Compound, Space group, Method, Phonon-limited resistivity at 300 K [μΩ cm]
tetragonal Th2Si, I4/mcm, ML-r2SCAN, 33
orthorhombic Y2AlC, Cmcm, ML-PBEsol, 81
hexagonal YIrIn, P-62m, ML-r2SCAN, 59
tetragonal Ni2Co, I4/mcm, ML-r2SCAN, 2.5